Properties predicted by machine learning for possibly hypothetical materials (not calculations)

compound  space group  case  functional  remark  result
amorphous hafnium niobium titanium aluminum oxide (Nb/(Hf+Nb+Ti+Al) = 0.28, Ti/(Hf+Nb+Ti+Al) = 0.25, Al/(Hf+Nb+Ti+Al) = 0.17)  -  -  ML-r2SCAN+rVV10  a learned potential made the glass  energy of formation from the elements -3.28 eV atom⁻¹
CuSBr  P-3m1  -  ML-HSE06+D3  -  estimated bandgap energy 0.04 eV
V  Im-3m  dilute Al solute  ML-r2SCAN  -  enthalpy of solution from the pure element -0.75 eV
Rh4Pd5  I4/mmm  -  ML-PBEsol  -  intrinsic resistivity at 300 K 10.9 μΩ cm
amorphous Sn77Se23 oxide  -  -  ML-r2SCAN  a learned potential made the glass  dielectric constant κ (static) 13.5
BiRu₄Zr₃  Pmma  -  ML-r2SCAN  -  estimated bandgap energy 0.00 eV
NdSc₃O₆  Ia-3  -  ML-r2SCAN  -  K0 165 GPa
MnZnS₂(11-20) slab  R3m  -  ML-r2SCAN  -  ionization potential 6.00 eV
KAgTiO3  Cmcm  -  ML-r2SCAN  -  valence-band hole effective mass 1.91 m₀
Fe₂Mg₂O₅(001) slab  Cmcm  from the bulk band edges  ML-HSE06  -  ionization potential 6.52 eV
Co₁₆Nb₆Si₇ G phase  -  -  ML-r2SCAN  -  estimated bandgap energy 0.00 eV
a-Te-As-Se (34 at.% As and 26 at.% Se, balance Te)  -  -  ML-r2SCAN+D3  a learned potential made the glass  form. energy 0.07 eV atom⁻¹